AgSnNpS4 (Imma, orthorhombic) / ML-r2SCAN+rVV10 / volume: 24.2 Å³/atom
HfSnSi2O7 (C2), at 300 K / ML-r²SCAN / lattice thermal conductivity in 100 nm grains: 1.81 W/(m K)